tetragonal TaMoN(001) deposited on orthorhombic TcP<sub>3</sub>(100) by ML-r2SCAN+rVV10 with HSE06 band edges (remark: this method failed a lab check) → n-type Schottky barrier height 0.34 eV
HfMg6Mn4CrSb2O24 (space group Cmmm) by ML-r2SCAN+U and HSE06 → static dielectric constant 16.0
Zr<sub>2</sub>Mn<sub>3</sub>Ba (space group P6<sub>3</sub>/mmc, hexagonal) by ML-DFT (r2SCAN) → ω<sub>p</sub> 1.98 eV
hexagonal WB<sub>2</sub>(0001) on top of cubic BaSnO<sub>3</sub>(110), fit 4 by ML-r2SCAN+rVV10 (remark: this method failed a lab check) → separation work 3.16 J m⁻²
silicon zirconium oxide glass (Si<sub>0.57</sub>Zr<sub>0.43</sub>O<sub>2</sub>) by ML-r2SCAN with HSE06's shift (remark: a learned potential made the glass; this method failed a lab check) → predicted Tauc-plot optical bandgap 5.68 eV
Tl<sub>4</sub>ScOsO<sub>4</sub>F<sub>4</sub> (space group Cmmm, orthorhombic) by ML-DFT (r2SCAN) → static dielectric constant 32.3
MgGa<sub>2</sub>GeN<sub>4</sub> (space group I-42m, tetragonal), Si replacing Ga, under the most favorable growth conditions for the defect by ML-r2SCAN with HSE06 band edges (remark: further charges may be stable) → formation energy with the Fermi level at midgap 0.04 eV
Ta<sub>2</sub>Ti<sub>2</sub>Si<sub>3</sub>Mo<sub>3</sub> (space group Imm2, orthorhombic) by ML-r2SCAN+rVV10 → predicted bandgap 0.00 eV